Properties predicted by machine learning for real and hypothetical materials (not calculations)

[ML-r2SCAN with HSE06 band edges] ordered ZnGe0.5Si0.5P2 in No. 82, Sb substitutional on Ge (Sb_{Ge}) (remark: further charges may be stable): acceptor ionization energy (0/-) = 1.9 eV
[ML-r2SCAN with HSE06 band edges] AgTe2Y in No. 166, antisite Y on the Te sublattice (Y_{Te}), in the growth regime where the defect forms most readily (remark: further charges may be stable): ΔHf (EF = E_VBM + Eg/2) = 4.3 eV
[ML-r2SCAN with HSE06's shift] non-crystalline SnO2–Ga2O3–ZrO2 (73.7 mol% SnO2, 17 mol% Ga2O3, 9.4 mol% ZrO2) (remark: a learned potential made the glass; this method failed a lab check): predicted E_Tauc = 2.7 eV
[ML-r2SCAN with hybrid band edges] a-Dy0.8Ta0.2O1.7–SiGe3 interface (remark: a learned potential made the glass; this method failed a lab check; 4f levels left out): conduction band offset (insulator relative to the semiconductor) = 2.3 eV
[ML-r2SCAN+rVV10 with HSE06 band edges] cadmium telluride in No. 216, Li substitutional on Cd (Li_{Cd}), in the growth regime where the defect forms most readily (remark: further charges may be stable): ΔHf (EF = E_VBM + Eg/2) = 0.2 eV
[an ML model of the study of adsorption in HSE06+D4 (starting from r2SCAN+U's structures)] LiPtSi in P-62m, (11-21) surface: CO adsorption energy (HSE06+D4) = -1.2 eV
[ML-DFT-r2SCAN] FeLaN2(1-10) slab in No. 2: surface formation energy = 1.1 J m-2
[ML-r2SCAN+rVV10] Br2Cl6I3Sb in No. 2: bulk modulus = 11 GPa
[ML-DFT-r2SCAN] Au8Cu2Ga in No. 12: free-carrier plasma frequency = 6.8 eV
[ML-DFT-r2SCAN] MgRh5Sr(111) slab in No. 123: surface formation energy = 1.3 J m-2
[ML-DFT-r2SCAN] Ni3Hf on amorphous Al2O3 with 2 O/nm² between them (remark: a learned potential made the glass): ideal work of separation with unrelaxed surfaces = 2.7 J m-2
[ML-HSEsol] Se4Tl3V in No. 217 (remark: without LO-TO splitting): highest optical phonon frequency at Γ = 373 1/cm
[ML-DFT-r2SCAN] ScIn3 on ZnTe(110): interfacial energy γ = 0.2 J m-2
[ML-DFT-HSE06] Cd2HgSSe2 in No. 44: predicted energy band gap = 1.1 eV
[ML-r2SCAN with HSE06 band edges] GaN3Sc2 in No. 15, Cr substitutional on Ga (Cr_{Ga}) (remark: further charges may be stable): E(+/0) - E_VBM = 1.1 eV
[ML-r2SCAN+U] MgMnBr5 in P-1: hole eff. mass = 2.2 mₑ
[ML-DFT-HSE06] BiGeS6 in Pm: ion-clamped dielectric constant = 7.0
[ML-DFT-r2SCAN] a-Fe72B19C9 (at.%) (remark: a learned potential made the glass): mass density = 7.2 g/cc
[ML-r2SCAN+rVV10 with HSE06 band edges] YPt3(100)/CuAlS2(101) Schottky contact (remark: this method failed a lab check): Schottky barrier Φn = 1.9 eV
[ML-r2SCAN+rVV10] amorphous Si72Ti25Ca3 oxide (remark: a learned potential made the glass): mass density = 2.5 g/cc
[ML-r2SCAN+rVV10 with HSE06 band edges] P63/mmc Be(0001) on C2/c Bi2Se3O10(100) (remark: this method failed a lab check): Schottky barrier Φn = 1.4 eV
[an ML model of a dielectric-dependent hybrid + SOC] junction between SrHf0.75Zr0.25O3 and Ba0.5Ca0.5Sn0.75Ge0.25O3, pseudomorphic on SrTiO3(001) (remark: this method failed a lab check): CBO (second layer relative to the first layer) = -2.5 eV
[ML-DFT-r2SCAN] BaS4Sc2(011) slab in No. 62, from the bulk band edges: IP = 5.5 eV
[ML-DFT-PBEsol] titanium monocarbide in No. 194: formation enthalpy = -0.8 eV atom⁻¹
[ML-r2SCAN with HSE06 band edges] ordered AgSn0.5Ge0.5S2 in No. 31, Br substitutional on S (Br_{S}), in the growth regime where the defect forms most readily (remark: further charges may be stable): ΔHf (EF = E_VBM + Eg/2) = 1.0 eV
[ML-DFT-r2SCAN] H3O19SV3Zn7(11-23) slab in No. 186: surface formation energy = 0.8 J m-2
[ML-DFT-r2SCAN] CaFeH3 in No. 221: free-carrier plasma frequency = 3.3 eV
[ML-r2SCAN with HSE06's shift] non-crystalline Sb18Se73S9 (at.%) (remark: a learned potential made the glass; this method failed a lab check): predicted E_Tauc = 1.3 eV
[ML-r2SCAN+rVV10] ordered Mg0.25Cd0.25Zn0.5Se in No. 121: formation enthalpy = -0.9 eV atom⁻¹
[ML-r2SCAN+rVV10 with HSE06 band edges] CaMoO4(112) (scheelite structure)/Mo(110) interface: Schottky barrier Φn = 0.6 eV
[ML-r2SCAN+rVV10] P21 HfZrO4(102) [ferroelectric hafnia (210)] on Fd-3m Ge(100) (remark: this method failed a lab check): ideal work of separation (W_sep) = 1.1 J m-2
[ML-r2SCAN+rVV10] non-crystalline Hf0.57Zr0.2La0.18Al0.05O0.92N0.64 (remark: a learned potential made the glass): mass density = 8.0 g/cc